Surrogate-model predictions

Crystal & Method & Remark & Ideal work of separation [J/m²] \\
\hline
anti-ThCr2Si2-type La$_{2}$BiO$_{2}$ (103) with a bcc V (110) overlayer & surrogate r2SCAN+rVV10 & - & 2.3 \\
bcc Mo (111) with a trigonal TiTe$_{2}$ (0001) overlayer & surrogate r2SCAN+rVV10 & - & 1.86 \\
Sr (001) in contact with N-terminated ε-TaN-structured TaN (11$\bar{2}$1) & surrogate r2SCAN+rVV10 & this method has passed no lab check, and failed one on pairs that react & 2.21 \\
L12 NbIr$_{3}$ (110) with a trigonal Ni$_{2}$In$_{3}$ (01$\bar{1}$1) overlayer & surrogate r2SCAN+rVV10 & - & 3.56 \\
orthorhombic Ag$_{3}$Sn (100) with a rhombohedral MoB$_{2}$ (10$\bar{1}$4) overlayer & surrogate r2SCAN+rVV10 & - & 2.18 \\
P63/mmc RhTe(10-11) on R-3c NdAlO3(10-14) & surrogate r2SCAN+rVV10 & this method failed a lab check: work of separation & 0.85 \\
tetragonal YB$_{4}$ (001) with a monoclinic NbAs$_{2}$ (20$\bar{1}$) overlayer & surrogate r2SCAN+rVV10 & - & 2.42 \\
cubic BN (100) with a SiC (110) [F$\bar{4}$3m] overlayer & surrogate r2SCAN+rVV10 & - & 2.46 \\
orthorhombic BaCO$_{3}$ (001) with a WC-type MoP (10$\bar{1}$1) overlayer & surrogate r2SCAN+rVV10 & this method failed a lab check: work of separation & 0.56 \\
hexagonal Pd$_{2}$Si (0001) with a CsCl-type NdCd (111) overlayer & surrogate r2SCAN+rVV10 & - & 2.86 \\
rhombohedral NiCl$_{2}$ (0001) with a 6H SiC (0001)B overlayer & surrogate r2SCAN+rVV10 & - & 0.47 \\
Fm-3m Ir(110) on I4/mcm Ta2Ni(110) & surrogate r2SCAN+rVV10 & - & 6.83 \\